# Predictions of a model fitted to DFT for materials that may not exist (not calculations)

BaLaSnIr [P21/m], neutral Sn vacancy, Sn-rich by ML-r²SCAN -> formation enthalpy 2.68 eV
monoclinic Au3 P1 Sr6 [P2_1/c, #14], neutral Au vacancy, Au-rich by ML-r²SCAN -> formation enthalpy 1.51 eV